Machine-learning estimates, not calculations

## LiGa(100) deposited on V3Si(100)
ML-r²SCAN+rVV10 results
work of separation: 2.5 J/m²

## LuPO4(110) deposited on Rb2Se(111)
ML-r²SCAN+rVV10 results
work of separation: 0.4 J/m²

## Fm-3m Au(111) on R-3m Ba2NF(0001)
ML-r²SCAN+rVV10 results
remark: this method failed a lab check: work of separation
work of separation: 0.9 J/m²

## PbTe(111) deposited on BaSnO3(110)
ML-r²SCAN+rVV10 results
work of separation: 0.5 J/m²

## SiTe2(01-11) deposited on KLaO2(10-14)
ML-r²SCAN+rVV10 results
remark: this method failed a lab check: work of separation
work of separation: 0.4 J/m²

## monoclinic MoO2(010) deposited on LiPd(0001)
ML-r²SCAN+rVV10 results
work of separation: 2.6 J/m²

## HfH2(101) deposited on PtCoO2(01-12)
ML-r²SCAN+rVV10 results
work of separation: 3 J/m²

## Sb2Te(0001) deposited on IrO2(101)
ML-r²SCAN+rVV10 results
work of separation: 1.1 J/m²

## Ti(0001) deposited on BaTe(100)
ML-r²SCAN+rVV10 results
remark: this method failed a lab check: work of separation
work of separation: 1.2 J/m²

## Cu3Al(021) deposited on wurtzite CuI(10-10)
ML-r²SCAN+rVV10 results
remark: this method failed a lab check: work of separation
work of separation: 1.1 J/m²

## LaNi2(110) deposited on Ag(110)
ML-r²SCAN+rVV10 results
work of separation: 2.2 J/m²

## HfTe3(001) deposited on NiB(111)
ML-r²SCAN+rVV10 results
work of separation: 0.8 J/m²

## LaPb3(100) deposited on InSe(0001) [P-6m2]
ML-r²SCAN+rVV10 results
remark: this method failed a lab check: work of separation
work of separation: 0.7 J/m²

## DyH2(110) deposited on B13C2(01-12)
ML-r²SCAN+rVV10 results
work of separation: 3.3 J/m²

## Cmcm HfGe2(010) on P-3m1 CaO2H2(0001)
ML-r²SCAN+rVV10 results
remark: this method failed a lab check: work of separation
work of separation: 0.4 J/m²

## YB6(111) deposited on MnGa(001)
ML-r²SCAN+rVV10 results
work of separation: 2.8 J/m²